Machine-learning estimates, not calculations

Formula; Theory; Remark; Work of separation [J/m²]
Fm-3m Al(110) on F-43m TbNiSb(110); ML-predicted r2SCAN+rVV10; this method failed a lab check: work of separation; 1.81
Ti2AlC(0001) covered by Nb3Te(110); ML-predicted r2SCAN+rVV10; -; 3.91
PtIn2(110) covered by DyH2(110); ML-predicted r2SCAN+rVV10; -; 1.63
rhombohedral MoS2(0001) covered by NbGa3(001); ML-predicted r2SCAN+rVV10; this method failed a lab check: work of separation; 0.83
Pm-3n V3Sn(100) on R-3m BaNiF6(10-10); ML-predicted r2SCAN+rVV10; this method failed a lab check: work of separation; 3.2
LaNbO4(110) covered by Ti2GaN(0001); ML-predicted r2SCAN+rVV10; this method failed a lab check: work of separation; 1.21
LaPb3(111) covered by VH2(111); ML-predicted r2SCAN+rVV10; -; 1.35
RbNdSe2(10-14) covered by Hf3AlN(001); ML-predicted r2SCAN+rVV10; this method failed a lab check: work of separation; 1.2